Estimates for ideal, clean interfaces

Calculations on AgMg(110) on SrF2(110) (fluorite structure) with estimated r²SCAN+rVV10 (remark: this method failed a lab check: a work of adhesion's change between two substrates) yield a work of separation of 0.54 J/m².
With estimated r²SCAN+rVV10, we obtain for I4/mmm TiH2(101) on Fm-3m KCl(100) (remark: this method failed a lab check: work of separation) a work of separation of 0.23 J/m².
With estimated r²SCAN+rVV10, we obtain for cubic Nb₃Ge(110)/hexagonal PdTe(101̄0) a work of separation of 3.36 J/m².
Calculations on SiO₂(100) [P4₁2₁2]/orthorhombic Al₂TiO₅(010) with estimated r²SCAN+rVV10 yield a work of separation of 1.95 J/m².
Calculations on Fm-3m LaSb(100) on Ia-3 AgSbF6(110) with estimated r²SCAN+rVV10 (remark: this method failed a lab check: work of separation) yield a work of separation of 0.77 J/m².
Calculations on hexagonal ZrNi₃(101̄1)/tetragonal TiGa₃(112) with estimated r²SCAN+rVV10 yield a work of separation of 3.86 J/m².
With estimated r²SCAN+rVV10, we obtain for orthorhombic TaNi₃(001)/orthorhombic PtF₄(100) (remark: this method failed a lab check: work of separation) a work of separation of 2.41 J/m².
With estimated r²SCAN+rVV10, we obtain for body-centered tetragonal In(101)/orthorhombic perovskite SrRuO₃(010) a work of separation of 1.66 J/m².
Calculations on tetragonal Y₂BiO₂(001)/cubic CoAl₂O₄(110) with estimated r²SCAN+rVV10 (remark: this method failed a lab check: work of separation) yield a work of separation of 2.31 J/m².
With estimated r²SCAN+rVV10, we obtain for cubic KCl(100)/tetragonal KGa₃(112) a work of separation of 0.31 J/m².
With estimated r²SCAN+rVV10, we obtain for orthorhombic Sr₃As₄(110)/orthorhombic SrHfO₃(010) a work of separation of 0.97 J/m².
With estimated r²SCAN+rVV10, we obtain for Fddd TiGe2(111) on Immm RbO(011) (remark: this method failed a lab check: work of separation) a work of separation of 0.47 J/m².